Fe$_4$RuO$_9$ (space group No. 2) by ML-r2SCAN → electronic permittivity by r2SCAN 11.3
crystalline Hf$_3$TaC$_4$ gate electrode on a-ZrO$_2$, with 2 O/nm² at the interface by ML-r2SCAN (remark: a learned potential made the glass; this method failed a lab check) → effective work function 4.65 eV